Estimated by a model fitted to DFT

Q: What does ML-estimated r2SCAN+rVV10 give for the WN(10-12)/Sb2S3(100) interface (remark: this method failed a lab check: work of separation)?
A: The work of separation is 2.4 J/m².

Task: estimate the ML-estimated r2SCAN+rVV10 result for the TmTl(100)/NiGe(001) interface.
Answer: work of separation 3.19 J/m²

Q: What does ML-estimated r2SCAN+rVV10 give for Pm-3m Cu3Au(110) on Cmce Bi2TeO6(010) (remark: this method failed a lab check: work of separation)?
A: The work of separation is 1.62 J/m².

Task: estimate the ML-estimated r2SCAN+rVV10 result for Re(0001) in contact with FeSi-structured CoSi(001) (remark: this method has passed no lab check, and failed one on pairs that react).
Answer: work of separation 4.3 J/m²

Q: What does ML-estimated r2SCAN+rVV10 give for the Zn(0001)/YbPd(111) interface?
A: The work of separation is 2.44 J/m².

Task: estimate the ML-estimated r2SCAN+rVV10 result for Sn(100) in contact with GeO2(0001) (quartz type) (remark: this method failed a lab check: a work of adhesion's change between two substrates).
Answer: work of separation 0.34 J/m²

Task: estimate the ML-estimated r2SCAN+rVV10 result for Fd-3m NdMg2(111) on P213 CoSi(111).
Answer: work of separation 3.57 J/m²

Task: estimate the ML-estimated r2SCAN+rVV10 result for the TmOI(001)/CuCl(110) interface.
Answer: work of separation 0.22 J/m²

Q: What does ML-estimated r2SCAN+rVV10 give for the LaMg2(111)/Si2N2O(100) interface (remark: this method failed a lab check: work of separation)?
A: The work of separation is 3.69 J/m².

Task: estimate the ML-estimated r2SCAN+rVV10 result for the YZn(111)/WC(11-20) interface.
Answer: work of separation 3.33 J/m²

Q: What does ML-estimated r2SCAN+rVV10 give for the BaF2(111)/RbLaS2(0001) interface?
A: The work of separation is 0.22 J/m².

Q: What does ML-estimated r2SCAN+rVV10 give for the ZrC(100)/GeAsSe(001) interface (remark: this method failed a lab check: work of separation)?
A: The work of separation is 0.5 J/m².